Surrogate-model predictions:

With ML-BEEF-vdW, on RPBE's structures, we obtain for the (110) surface of orthorhombic CuGa3Ti2Sb3 (#35) a H adsorption energy (BEEF-vdW) of -0.14 eV.
Calculations on the (100) surface of cubic GaNi4Zr (#216) with ML-RPBE yield a RPBE adsorption energy of O of -0.91 eV.